Rough figures, taken from calculations and perturbed at random

With approximate HSE06 hybrid DFT, we obtain for Nb on Hf's site next to Sc on Hf's site in monoclinic HfO2 (P21/c) a charge-state transition level (−1/−2) referenced to the VBM of 4.84 eV.

With approximate r2SCAN meta-GGA, we obtain for diffusion of interstitial germanium in anatase titania (q = +4) a migration barrier in all three dimensions of 1.61 eV.

With approximate HSE06 hybrid DFT, we obtain for Ge on Ga's site next to interstitial O in beta-Ga2O3 (C2/m) a charge-state transition level (+2/+1) referenced to the VBM of 0.98 eV.

Calculations on the V<sub>Cu</sub>-Mg<sub>Cu</sub> complex in Cu<sub>2</sub>O (copper(I) oxide) (Pn-3m, cubic) with approximate HSE06 hybrid DFT yield a pair binding energy ((Mg<sub>Cu</sub>-V<sub>Cu</sub>)<sup>0</sup> formed from Mg<sub>Cu</sub><sup>+1</sup> + V<sub>Cu</sub><sup>-1</sup>, positive if bound) of 2.02 eV.